Estimated by a model fitted to DFT

w-AlN, nearest-neighbor pair of a vacancy on the Al site and a Se_N substitution by ML-HSE06 (remark: shallow levels aren't counted) → transition level below conduction band (0/-1) 3.01 eV
zinc-blende GaAs, Sb on Ga's site next to interstitial H by estimated HSE06 (remark: shallow levels aren't counted) → depth of the +3/+1 level below the CBM 1.34 eV
rock-salt MgO, Nb on Mg's site next to Zr on Mg's site by surrogate HSE06 (remark: shallow levels aren't counted) → 0/-1 thermodynamic level below the CBM 0.21 eV
ceria (CeO2) [Fm-3m], Al on Ce's site next to a vacancy of Ce by surrogate HSE06 (remark: shallow levels aren't counted) → charge transition level (0/-1) below the conduction band minimum 2.41 eV
HfZrO4 [Pc], substitutional S on the O site next to one Na atom in an interstitial position, an ordered alloy by estimated HSE06 (remark: shallow levels aren't counted) → distance of the +5/+3 level below the conduction band 4.17 eV
α-quartz SiO2, complex of interstitial Cu and the Cu interstitial at nearest-neighbour separation by estimated HSE06 (remark: shallow levels aren't counted) → +3/+2 level below the conduction band minimum 6.88 eV
rutile tin dioxide, nickel interstitial next to a vanadium interstitial by ML-HSE (remark: shallow levels aren't counted) → (+5/+3) charge transition level below the CBM 1.68 eV
monoclinic ZrO2, Hf_Zr-Re_Zr pair by estimated HSE06 (remark: shallow levels aren't counted) → transition level below conduction band (0/-1) 0.46 eV
zinc-blende GaSb, complex of an extra, interstitial C atom and a F interstitial by estimated HSE06 (remark: shallow levels aren't counted) → energy of the +1/-1 transition below the conduction band bottom 0.44 eV
β-Si3N4, Sn atom occupying a Si site next to a Te atom occupying a N site by ML-predicted HSE06 (remark: shallow levels aren't counted) → transition level below conduction band (+2/+1) 5.27 eV
wurtzite BeO, nearest-neighbor pair of an extra, interstitial lithium atom and nitrogen at an oxygen site by ML-estimated HSE06 (remark: shallow levels aren't counted) → +2/+1 thermodynamic level below the CBM 9.21 eV
zinc-blende InP, extra In atom between lattice sites directly beside a single La atom replacing In by ML-predicted HSE06 (remark: shallow levels aren't counted) → CBM-referenced depth of ε(+3/+1) 0.67 eV
polar orthorhombic HfO2, Mn_Hf-Co_i pair by estimated HSE06 (remark: shallow levels aren't counted) → +2/+1 transition level relative to the CBM (downward) 4.23 eV
rhombohedral LaAlO3, Mn replacing a La atom paired with Si replacing an Al atom by ML-HSE06 (remark: shallow levels aren't counted) → transition level below conduction band (+3/+2) 5.02 eV
silicon, Au on Si's site next to Pd on Si's site by ML-estimated HSE06 (remark: shallow levels aren't counted) → energy of the -1/-2 transition below the conduction band bottom 0.06 eV
anatase TiO2, As_O-Cl_i complex by ML-estimated HSE06 (remark: shallow levels aren't counted) → transition level below conduction band (0/-1) 0.74 eV
SiGe, ordered as zinc blende (the real alloy is random), B_Si-Ni_i complex by ML-predicted HSE06 (remark: shallow levels aren't counted) → 0/-1 level below the conduction band minimum 0.66 eV
cubic Y2O3, Lu on Y's site next to Si on Y's site by ML-estimated HSE06 (remark: shallow levels aren't counted) → +1/-1 transition level relative to the CBM (downward) 0.97 eV
4H-SiC [P63mc], O on C's site next to interstitial Ni by ML-estimated HSE06 (remark: shallow levels aren't counted) → transition level below conduction band (0/-1) 0.21 eV
cubic Sc2O3, Ni_i defect and the P_O substitutional defect on neighbouring sites by surrogate HSE06 (remark: shallow levels aren't counted) → +3/+2 thermodynamic level below the CBM 3.5 eV
ZrSiO4 [I41/amd], substitutional W on the Zr site paired with P at a site normally held by Si at nearest-neighbour distance by ML-predicted HSE06 (remark: shallow levels aren't counted) → charge transition level (0/-1) below the conduction band minimum 1.01 eV
α-Al2O3, gallium in place of one aluminum atom paired with phosphorus on the aluminum site by ML-estimated HSE06 (remark: shallow levels aren't counted) → charge transition level (0/-2) below the conduction band minimum 2.02 eV
bulk hexagonal BN, nearest-neighbor pair of Sb in place of one B atom and Mg substituting for B by surrogate HSE06 (remark: shallow levels aren't counted) → E_C − ε(+2/+1) 4.91 eV
2H-WSe2, nearest-neighbour pair of a single Zn atom replacing W and Br occupying one Se site by estimated HSE06 (remark: shallow levels aren't counted) → E_C − ε(+1/0) 1.45 eV
alpha-quartz GeO2, La on Ge's site next to P on O's site by ML-HSE06 (remark: shallow levels aren't counted) → +4/+2 thermodynamic level below the CBM 4.25 eV
C [Fd-3m], In_C-V_C complex by ML-estimated HSE06 (remark: shallow levels aren't counted) → transition level below conduction band (+1/0) 4.77 eV
zinc-blende ZnSe, C_Zn substitutional defect next to interstitial Se by ML-estimated HSE06 (remark: shallow levels aren't counted) → transition level below conduction band (0/-2) 0.2 eV
sinoite (Si2N2O), complex of the silicon vacancy and an extra, interstitial manganese atom by ML-predicted HSE06 (remark: shallow levels aren't counted) → depth of the -1/-2 level below the CBM 3.17 eV